Surrogate-model predictions

With ML-predicted r2SCAN+rVV10, we obtain for cubic YN(100) with a corundum-type Cr2O3(10-11) overlayer a separation work of 2 J/m². With ML-predicted r2SCAN+rVV10, we obtain for cubic LaPb3(100) with a hexagonal Nb3S4(11-20) overlayer a separation work of 1.3 J/m². With ML-predicted r2SCAN+rVV10, we obtain for Fm-3m ErSb(100) on P6/mmm NbB2(0001) a separation work of 2.8 J/m². With ML-predicted r2SCAN+rVV10, we obtain for P63/mmc BaNiO3(10-10) on R-3m MgCN2(11-20) a separation work of 0.5 J/m². Calculations on monoclinic Nb2Se(100) with a CaF2-type NiSi2(110) overlayer with ML-predicted r2SCAN+rVV10 yield a separation work of 2 J/m². Calculations on tetragonal Ba2OTe(001) with a trigonal TiSe2(0001) overlayer with ML-predicted r2SCAN+rVV10 (remark: this method failed a lab check: work of separation) yield a separation work of 0.4 J/m². With ML-predicted r2SCAN+rVV10, we obtain for rhombohedral MgPSe3(0001) with a cubic Pd3Sn(111) overlayer (remark: this method failed a lab check: work of separation) a separation work of 0.6 J/m². With ML-predicted r2SCAN+rVV10, we obtain for orthorhombic CsCuO(110) with a hexagonal Zr3Al3C5(0001) overlayer (remark: this method failed a lab check: work of separation) a separation work of 0.6 J/m². With ML-predicted r2SCAN+rVV10, we obtain for rutile-type IrO2(100) with a cubic HfRu(110) overlayer a separation work of 5.2 J/m². With ML-predicted r2SCAN+rVV10, we obtain for ilmenite-type CaSnO3(10-14) with a C15 PrPt2(110) overlayer (remark: this method failed a lab check: work of separation) a separation work of 2.2 J/m². Calculations on Cu(001) deposited on B-terminated Ta2B(001) with ML-predicted r2SCAN+rVV10 (remark: this method has passed no lab check, and failed one on pairs that react) yield an ideal work of separation (W_sep) of 3.9 J/m². Calculations on CrB-type TaB(010) with an orthorhombic TiSi(210) overlayer with ML-predicted r2SCAN+rVV10 yield a separation work of 4.2 J/m². Calculations on cubic MgS(100) with an orthorhombic SrCO3(101) overlayer with ML-predicted r2SCAN+rVV10 yield a separation work of 0.5 J/m². Calculations on monoclinic Cu2GeSe3(010) with a tetragonal FePt(001) overlayer with ML-predicted r2SCAN+rVV10 (remark: this method failed a lab check: work of separation) yield a separation work of 2.7 J/m². With ML-predicted r2SCAN+rVV10, we obtain for cubic K2PtCl6(110) with a rhombohedral NaYS2(0001) overlayer a separation work of 0.4 J/m². With ML-predicted r2SCAN+rVV10, we obtain for orthorhombic FeAl6(001) with a tetragonal WSi2(001) overlayer a separation work of 2.8 J/m². With ML-predicted r2SCAN+rVV10, we obtain for V(110) deposited on Ta-terminated tungsten carbide-type TaN(10−11) (remark: this method has passed no lab check, and failed one on pairs that react) an ideal work of separation (W_sep) of 4.7 J/m². Calculations on A15 Cr3Si(100) with a cubic TaN(100) overlayer with ML-predicted r2SCAN+rVV10 yield a separation work of 4.3 J/m². With ML-predicted r2SCAN+rVV10, we obtain for cubic Co2MnSi(110) with a full-Heusler Co2FeAl(100) overlayer a separation work of 4.6 J/m². With ML-predicted r2SCAN+rVV10, we obtain for NaCl-type NaI(100) with a tetragonal BaSe3(001) overlayer a separation work of 0.2 J/m². With ML-predicted r2SCAN+rVV10, we obtain for cubic Cu3Au(100) with a body-centered cubic Na(110) overlayer a separation work of 1.5 J/m². With ML-predicted r2SCAN+rVV10, we obtain for rhombohedral IrF3(10-14) with a rhombohedral PdCoO2(0001) overlayer (remark: this method failed a lab check: work of separation) a separation work of 3.1 J/m². Calculations on orthorhombic Pt3Ge2(101) with a cubic Sr3SnO(100) overlayer with ML-predicted r2SCAN+rVV10 yield a separation work of 2 J/m². With ML-predicted r2SCAN+rVV10, we obtain for I4/mcm W2B(211) on I4/mcm Mo2B(211) a separation work of 6 J/m². Calculations on face-centered cubic Pt(111) with a tetragonal Ti5Se4(110) overlayer with ML-predicted r2SCAN+rVV10 yield a separation work of 2.5 J/m². With ML-predicted r2SCAN+rVV10, we obtain for Pm-3m ThRh3(111) on P21/m HfS3(001) (remark: this method failed a lab check: work of separation) a separation work of 1.8 J/m². Calculations on monoclinic Gd3BiO3(100) with a body-centered cubic Ta(110) overlayer with ML-predicted r2SCAN+rVV10 (remark: this method failed a lab check: work of separation) yield a separation work of 2.8 J/m². With ML-predicted r2SCAN+rVV10, we obtain for P4/mbm V3B2(100) on Pm-3n V3Si(100) a separation work of 4.9 J/m². Calculations on P6/mmm YB2(10-11) on C2/c LaNbO4(110) with ML-predicted r2SCAN+rVV10 (remark: this method failed a lab check: work of separation) yield a separation work of 1.6 J/m². With ML-predicted r2SCAN+rVV10, we obtain for cubic BaSnO3(100) with a cubic ScNiSb(110) overlayer a separation work of 2.4 J/m². Calculations on monoclinic In6S7(001) with a face-centered cubic Rh(100) overlayer with ML-predicted r2SCAN+rVV10 (remark: this method failed a lab check: work of separation) yield a separation work of 2.4 J/m². Calculations on trigonal AlPO4(0001) with a γ-Ni(100) overlayer with ML-predicted r2SCAN+rVV10 (remark: this method failed a lab check: work of separation) yield a separation work of 1.6 J/m².